Surrogate-model predictions

4H-SiC in P63mc, Au on C's site next to Cl on C's site | ML-hybrid DFT (HSE06) (remark: shallow levels aren't counted) | (0/-) level's depth below the conduction band minimum 0.37 eV
HfO2 in Pca21, W migration by the interstitial mechanism, polar orthorhombic, charge +3 | ML-hybrid DFT (HSE06) | migration barrier 2.97 eV
corundum (aluminum oxide), carbon-for-aluminum substitution adjacent to a cadmium-for-aluminum substitution (C_Al–Cd_Al) | ML-hybrid DFT (HSE06) (remark: shallow levels aren't counted) | (+/0) level relative to the valence band maximum 1.09 eV